Q: What does ML-r2SCAN give for the lanthanum nickel boride LaNi₃B₂ (#191)?
A: The Drude plasma energy ħΩ_p is 4.67 eV.

Task: estimate the ML-r2SCAN result for KZnCdH6 (P312).
Answer: conduction-band effective mass 0.67 mₑ

Task: estimate the ML-r2SCAN result for the rhodium iridium arsenide Rh₅IrAs₃ (#119).
Answer: Drude plasma energy ħΩ_p 3.92 eV

Task: estimate the ML-r2SCAN result for Gd₅Ga₃ intermetallic (#130).
Answer: bulk elastic modulus 56 GPa

Task: estimate the ML model of a dielectric-dependent hybrid + spin-orbit coupling result for the NaNbO₃/KTaO₃ heterojunction, (001) orientation, at the in-plane lattice constant of SrHf₀.₅Ge₀.₅O₃ (remark: this method failed a lab check).
Answer: conduction band offset Ec(KTaO₃) − Ec(NaNbO₃) 0.35 eV

Q: What does ML-r2SCAN+rVV10 give for a (001) slab of potassium gallium mercury telluride KGaHg₂Te₄ (#121)?
A: The ionisation energy is 5.20 eV.

Q: What does ML-r2SCAN+rVV10 give for the Ti-terminated Ti₂AlN (0001)–Pt (111) interface (remark: this method failed a lab check)?
A: The W_sep is 6.29 J/m2.

Task: estimate the ML-r2SCAN+rVV10 result for amorphous Si52Na32Zr16 oxide (remark: a learned potential made the glass).
Answer: elastic modulus (E) 61 GPa

Q: What does ML-r2SCAN give for the Li/4H-SiC (0001̄) interface?
A: The interface energy is 1.14 J/m2.

Q: What does ML-r2SCAN+U give for the Se–Fe exchange defect in Se₃FeO₇ (#4) (charge: 0)?
A: The site-exchange energy for two neighboring atoms is 2.01 eV.

Task: estimate the ML-r2SCAN result for the α-FeSi₂/Ge (001) interface.
Answer: interface energy 1.68 J/m2

Q: What does ML-r2SCAN give for amorphous SiMgScON (18.3 at.% Si, 14.6 at.% Mg, 8.7 at.% Sc, 46.7 at.% O and 11.7 at.% N) (remark: a learned potential made the glass)?
A: The ΔEf is -2.68 eV per atom.

Q: What does ML-r2SCAN give for NaAsSe₂ (#166)?
A: The shear modulus G is 26.9 GPa.

Q: What does ML-r2SCAN with hybrid band edges give for the a-La₀.₆Ca₀.₄O₁.₃/1L MoSe₂ interface (remark: a learned potential made the glass; this method failed a lab check)?
A: The conduction band offset (La₀.₆Ca₀.₄O₁.₃ relative to MoSe₂) is 3.21 eV.

Q: What does ML-r2SCAN+rVV10 give for AgIn₃P₂Se₂ (#115) (remark: without LO-TO splitting)?
A: The ω_max(Γ) is 322 cm^-1.

Task: estimate the ML-r2SCAN+rVV10 with HSE06 band edges result for a bromine-on-sulfur substitution in boron monosulfide (BS) (#166) (remark: further charges may be stable).
Answer: transition level ε(0/+) measured from the VBM 1.72 eV

Task: estimate the ML model of a dielectric-dependent hybrid + spin-orbit coupling result for the LaGaₓSc₁₋ₓO₃ (x = 0.75)/Ba₀.₅Sr₀.₅Zr₀.₂₅Ti₀.₇₅O₃ heterojunction, (001) orientation, at the in-plane lattice constant of K₀.₅Na₀.₅TaO₃ (remark: this method failed a lab check).
Answer: conduction band offset Ec(Ba₀.₅Sr₀.₅Zr₀.₂₅Ti₀.₇₅O₃) − Ec(LaGa₀.₇₅Sc₀.₂₅O₃) -2.87 eV

Q: What does ML-r2SCAN+U give for the scandium titanium oxide ScTiO₃ (#62) (T/K = 300)?
A: The isotopically pure κph is 5.6 W/(m K).

Task: estimate the ML-r2SCAN result for Ba₃Al₂Ta₂ intermetallic (#71) (remark: without LO-TO splitting).
Answer: ω_max(Γ) 319 cm^-1

Q: What does ML-HSE06 + spin-orbit coupling give for In0.375Al0.25Ga0.375As0.1875Sb0.8125/InP on GaSb(110) (remark: this method failed a lab check)?
A: The valence band offset Ev(In₀.₃₇₅Al₀.₂₅Ga₀.₃₇₅As₀.₁₈₇₅Sb₀.₈₁₂₅) − Ev(InP) is 0.76 eV.

Q: What does ML-r2SCAN+rVV10 with HSE06 band edges give for a nitrogen-on-selenium substitution in Ge₂TeSe (#6) (remark: further charges may be stable)?
A: The transition level ε(-/0) measured from the VBM is 0.00 eV.

Q: What does ML-DD-r2SCANH with spin-orbit coupling give for the potassium indium oxide KInO₂ (#141)?
A: The estimated energy gap is 4.47 eV.

Task: estimate the ML-r2SCAN result for Ca₃Cu₃(AsO₄)₄ (#14) (remark: without LO-TO splitting).
Answer: ω_max(Γ) 899 cm^-1

Task: estimate the ML-r2SCAN result for the calcium thorium silicide CaTh₂Si₃ (#59).
Answer: formation energy -0.67 eV per atom

Task: estimate the ML-r2SCAN with HSE06 band edges result for Al on Ti's site in CaTiSiO5 (C2/c) (remark: further charges may be stable).
Answer: transition level ε(-/0) measured from the VBM 1.27 eV

Q: What does an ML model of the study of a defect (r2SCAN, against HSE06's band edges) give for a strontium-on-silver substitution in Ag₂CdSiS₄ (#31) (remark: further charges may be stable)?
A: The E_form (mid-gap Fermi level, growth conditions favoring the defect) is 1.29 eV.

Task: estimate the ML-r2SCAN+rVV10 result for a (0001) slab of magnesium hafnium chloride MgHfCl₆ (#163).
Answer: specific surface energy 0.09 J/m2

Task: estimate the ML-r2SCAN result for a single titanium impurity atom in fcc rhodium metal.
Answer: solution energy relative to the elemental solute -2.68 eV

Task: estimate the ML-r2SCAN+U and HSE06 result for 6H-perovskite Ba₃BiIr₂O₉.
Answer: ion-clamped dielectric constant 7.64

Q: What does ML-r2SCAN give for the Hf₂Si/Ga₂AsSb (001) interface?
A: The interface energy is 0.60 J/m2.

Q: What does ML-HSE06 give for Ir₂Si₂O₇ (#12)?
A: The estimated energy gap is 3.01 eV.

Q: What does ML-r2SCAN+rVV10 give for Ge₃MoN₂S₆ (#44)?
A: The bulk elastic modulus is 37.0 GPa.